Throughout this document, values are a machine-learned model's estimates of what the named functional would produce, not calculations or measurements. Some random noise has been added.

Note that the ML-predicted HSE06 pair binding energy for Zn occupying one Ga site directly beside Sb on the Ga sublattice in GaAs (F-43m) (remark: all defects neutral) is 1.84 eV.
ML-predicted HSE06 pairwise binding energy for the Na_Hf substitutional defect with an empty Si lattice site as its nearest neighbour in HfSiO4 (I41/amd) (remark: all defects neutral): 3.21 eV.
The neutral complex binding energy for Ru occupying one Mo site directly beside substitutional Be on the Mo site in monolayer MoS2, according to ML-predicted HSE06, is about 1.32 eV.
For one La atom in place of a host Al atom as a nearest neighbour of C occupying one As site in zinc-blende AlAs, ML-predicted HSE06 gives the neutral-state binding energy as 0.8 eV.
The ML-predicted HSE06 neutral-state binding energy for the first-neighbour pair formed by substitutional Mn on the Ga site and Cr at an interstitial site in wurtzite GaN is about 2.6 eV.
Note on one La atom in place of a host Cu atom and the O vacancy side by side in cuprite Cu2O: neutral-pair binding energy with ML-predicted HSE06 is 0.2 eV.
The pair binding energy that ML-predicted HSE06 assigns to a pair of adjacent defects in rutile TiO2 comprising one Bi atom in place of a host O atom and a single C atom replacing O (remark: all defects neutral) is 1.87 eV.
